All results below come from a machine-learned surrogate that estimates what the named method would give; none is a calculation or measurement. Some random noise has been added.

The table lists the surrogate HSE06 neutral-pair binding energy (positive when the pair is more stable than its separate neutral parts) for the Ga_Zn substitutional defect and the Si-on-O substitution side by side in ZnO (P63mc) as about 1.0 eV.
With the surrogate HSE06 functional, the binding energy (energy released when two neutral defects form a neutral pair) for a pair of adjacent defects in Si2N2O comprising Fe at a site normally held by Si and Sn substituting for Si works out to about 0.74 eV.
Surrogate HSE06 puts the defect-defect binding energy for substitutional Te on the O site with P substituting for O as its nearest neighbour in CeO2 (Fm-3m) (remark: all defects neutral) at about 1.38 eV.
At the surrogate HSE06 level, the defect-defect binding energy for a vacancy left by a missing Se atom and substitutional Sr on the Mo site side by side in monolayer MoSe2 (remark: all defects neutral) is about 2.6 eV.
According to surrogate HSE06, the neutral-pair binding energy for the 1NN complex of the Pd interstitial with one F atom in place of a host As atom in zinc-blende AlAs equals 1.9 eV.
The surrogate HSE06 neutral complex binding energy for Mn occupying one W site and the As_Se substitutional defect on neighbouring sites in monolayer WSe2 is 1.1 eV.
Here the pair dissociation energy (energy needed to split the neutral pair into isolated neutral defects) for an interstitial Cr atom paired with Ba on the In sublattice at nearest-neighbour distance in In2O3 (Ia-3) is given by surrogate HSE06 as 3.59 eV.
Within surrogate HSE06, the neutral-pair binding energy for Zn substituting for Y in the first coordination shell of one Co atom in an interstitial position in Y2O3 (Ia-3) comes to 5.1 eV.
What does surrogate HSE06 give for the neutral binding energy (referenced to the two isolated neutral defects, positive if pairing is favoured) of Ta at an interstitial site with a single Pd interstitial as its nearest neighbour in bixbyite Sc2O3? 1.7 eV.
Checked the surrogate HSE06 neutral complex binding energy for the S_Te substitutional defect as a nearest neighbour of interstitial W in ZnTe (F-43m) and got 0.1 eV.
